orthorhombic Ga2Se5 (Pmmm), at 300 K
functional: ML-r2SCAN+rVV10
phonon thermal conductivity of the isotopically pure crystal: 4 W/(m K)

Sm10Zn8InNi (P4mm)
functional: ML-r2SCAN
rigidity modulus: 32 GPa

GaPO4 (C2221)
functional: ML-r2SCAN
bulk elastic modulus: 23 GPa

junction between AgNbO3 and Ba0.5Sr0.5Sn0.75Ge0.25O3 on BaHf0.25Ti0.75O3(001)
functional: an ML model of a dielectric-dependent hybrid+SOC
remark: this method failed a lab check
valence band discontinuity ΔEv (positive if higher in the first layer): 1.0 eV

Fe75Al12Ta13 metallic glass
functional: ML-r2SCAN
remark: a learned potential made the glass; the modulus is about 15% above a fully relaxed glass's
E: 145 GPa

a-Ge39In23Se38
functional: ML-r2SCAN+rVV10
remark: a learned potential made the glass
density: 5.4 g/cc

orthorhombic S2Sc2Se (Immm), H at an interstitial site, in the growth that favours it most
functional: ML-r2SCAN with HSE06 band edges
remark: further charges may be stable
E_form (EF at midgap): 1.1 eV

hexagonal Co3TcTh (P-6m2), (11-22) surface
functional: ML-RPBE
sulfur adsorption energy calculated with the RPBE functional: -2.7 eV

PdAs3 (Im-3)
functional: ML-r2SCAN
rigidity modulus: 40 GPa

BaSrSc2Rh2S8 (P21)
functional: ML-HSE06
estimated energy gap: 1.9 eV

Pt(110) contact to Ge2Sb2Te5(0001)
functional: ML-r2SCAN+rVV10 with HSE06 band edges
remark: this method failed a lab check
n-type SBH: 0.2 eV

amorphous Si24Sb9Te56Se11
functional: ML-r2SCAN+D3
remark: a learned potential made the glass
estimated bandgap without tail states: 1.4 eV

monoclinic PPd6Sr2 (C2/m)
functional: ML-r2SCAN
direction-averaged coefficient of linear thermal expansion (CLTE) at 300 K: 15 10⁻⁶/K

amorphous 39.9Nb2O5-60.1HfO2 (mol%)
functional: ML-r2SCAN+rVV10
remark: a learned potential made the glass
E: 95 GPa

amorphous 56.2SiO2-31.5BaO-12.4In2O3 (mol%)
functional: ML-r2SCAN+rVV10
remark: a learned potential made the glass
E: 61 GPa

monoclinic As2Ni8P (C2/m)
functional: ML-r2SCAN
rigidity modulus: 51 GPa